Machine-learning estimates for known or invented materials (not simulated directly)

YCdAgCl$_6$ (#163) was studied in ML-r2SCAN+rVV10, where its n-type DOS effective mass equals 0.53 m_e.
Within ML-r2SCAN+rVV10, TlOs2AsSe10 (Pc) is found to have a universal anisotropic index of 1.16.
Within ML-r2SCAN, Sr$_2$Si$_5$O$_5$ (#47) is found to have a smallest principal plasma frequency of 0.66 eV.
Within ML-r2SCAN shifted to the HSE06 gap, RuGa$_6$ZrY$_3$O$_{17}$ (#15) is found to have a coefficient of direct absorption for 589 nm light of 0.0 per μm.